Estimates, from a fitted model

compound | ML-estimated volume per atom [Å³]
Hg0.933Ba1.8Pb0.2NiO4.16 = 16.4
KO8SbSe2 = 15.5
NH9FeC2O4Cl2 = 10.4
ClCo3LaO6Se = 14.5
Cl6Ni2Te9 (I41/a) = 28
Mg5N2 = 15.6
Cl5NaPb2 = 26
CdSe4SiTl2 = 27
NdO3PSr3 = 20
HoInRe3 = 18.4
KH6C6 = 10.9
CeTi2 = 23
AlNi4Rb5 = 38
C6Cl2CoH10N6O2 = 11.3
CsF4Ho = 18.5
BaH8C4Hg4 = 14.5
B3K2S8V = 21
B5Br2FeH10O10Se2 = 11.9
AgKLaO5Ta = 15.1
Ca14Cd2In4N7 = 22
Ce2CuS4 = 22
C2GeNd = 15.7
Ce2InPb2 = 30
AsBeHO5Zn = 10.3